Estimated by a model fitted to DFT

| Compound | Theory | Remark | Work of interfacial separation [J/m2] |
|---|---|---|---|
| Pnnm CuSe2(010) deposited on Pnma Ni2Si(100) | surrogate r2SCAN+rVV10 | - | 2.1 |
| P-6m2 WC(10-10) deposited on Imma NiFe2O4(100) [spinel (110)] | surrogate r2SCAN+rVV10 | this method failed a lab check: work of separation | 1.6 |
| Pm-3m ZrRu(111) on Pa-3 RuTe2(111) | surrogate r2SCAN+rVV10 | this method failed a lab check: work of separation | 3.3 |
| P21/m TiS3(001) deposited on Fm-3m Rb2O(111) | surrogate r2SCAN+rVV10 | - | 0.4 |
| Pm-3m NdZn(100) deposited on Pnna GeAsSe(001) | surrogate r2SCAN+rVV10 | this method failed a lab check: work of separation | 1.9 |
| Pm-3m TmIn3(100) deposited on P213 CoSi(111) | surrogate r2SCAN+rVV10 | - | 3.1 |
| Fm-3m Al(110) deposited on R-3m KSmS2(0001) | surrogate r2SCAN+rVV10 | this method failed a lab check: work of separation | 0.2 |
| P-6m2 TaN(10-11) deposited on F-43m SiGe(110) | surrogate r2SCAN+rVV10 | this method failed a lab check: work of separation | 3.4 |